At the ML-r2SCAN and r2SCAN+rVV10 level, ScSbTe3 (P21/m) shows a low-frequency dielectric constant of 24.6. At the ML-r2SCANh level, orthorhombic NaAcHg2Ti4O12 (Imm2) shows a low-frequency dielectric constant of 110. According to ML-HSE06, triclinic C10H13AgO2S2 (P-1) has a low-frequency dielectric constant of 4.36. At the ML-r2SCAN level, monoclinic Ag2CuPO4 (P2_1/c) shows a low-frequency dielectric constant of 10.3. According to ML-r2SCAN and r2SCAN+rVV10, hexagonal PtS2 (P6_3mc) has a low-frequency dielectric constant of 13.7. At the ML-r2SCAN level, monoclinic ZnGa2HfN4 (P2_1) shows a low-frequency dielectric constant of 11.4. At the ML-r2SCAN+U and HSE06 level, orthorhombic Mn2HF3 (C222) shows a low-frequency dielectric constant of 8.1. At the ML-PBEsol+U level, triclinic Bi6IO12 (P1) shows a low-frequency dielectric constant of 32.8.